Estimates, from a fitted model

Columns: ML-estimated lattice contribution to the thermal conductivity [W/m·K]; ML-estimated shear modulus [gigapascals]; ML-estimated thermal conductivity [W/(m K)]
ZnPdP is 2.6 40.9 15
AlInBi₂ is 4.0 18.3 3.4
Rh₀.₀₆₇Ir₀.₆₀₃S₂ is 17 79 10
HfGeNi₂ is 2.5 58 9
Nd2AlAs2 is 3.5 43.4 6.6
GeSbO₃ is 3.8 25.7 3.9
As₀.₁Sb₁.₉Te₃ is 0.9 18.1 1.1
CdIn₄As₄Se is 6.4 25.1 4.5
Al₄HgSeAs₄ is 3.9 34.5 3.2
KGaSnSe4 is 0.9 10.2 1.0
Nb₀.₈₅Co₀.₉₇S₀.₀₃Sb is 4.0 73 6.5
CaNiO is 9 54 5.7
Pr14.01Ta0.3Co63.99Cu21.7 is 5.1 48.2 16
Mg₂TeRh is 2.5 29.2 21
EuCuSn is 3.0 34.6 3.9
Ag₃SiP₇ is 1.7 36.9 1.6
ErCoGe₂ is 4.2 44.2 16
Cd₂.₅Zn₀.₅As₂ is 0.8 21.6 1.6
MgCuGe is 3.4 41.7 60
CoSi₀.₉Ge₀.₁ is 6.8 108 4.9
Er₂CoTe₄ is 1.4 24.2 1.0
OsSn2Ag (Im-3) is 1.6 44.0 10
Mo₃Re₂Al₃ is 15 129 22
CeSi₂Ge is 4.4 54 18
Cs₂Se is 0.8 5.8 0.78
YbMn₂Bi₂ is 2.7 21.9 2.9
SmAuSn is 4.2 43.2 2.6
NbCuSi is 10 100 12
AgCoSe2 is 2.9 23.4 4.4
ZnAg₂GeTe₄ is 0.8 16.3 1.0
Mg₂₃Ga₆Se is 1.4 22.2 25
Nb₀.₆₈V₀.₁₂CoSb (No. 216) is 3.3 69 4.0